Machine-learning estimates for real and hypothetical materials:

ML-r2SCAN+rVV10 gives the interface between W (110) and TaSi₂ (0001) (remark: this method failed a lab check) a separation work of 5.44 J/m^2.
ML-DFT (r2SCAN) gives melt-quenched amorphous Ti₀.₆₆Zr₀.₁₇Si₀.₁₇O₂ (remark: a learned potential made the glass) a static dielectric constant of 21.2.